Surrogate-model predictions for possibly hypothetical materials (not simulated directly):

[ML-r2SCAN+rVV10] As₂H₅PbIO₉ (Cmcm): formation energy = -1.1 eV per atom
[ML-r²SCAN] VMo2GeSi5 (C2), (001) surface: surface energy per unit area = 2.0 J/m^2